Compound, Symmetry, Method, Zero-point energy correction [meV per atom]
HfSnO4, "P-1, No. 2", ML-DFT-r2SCAN, 68.9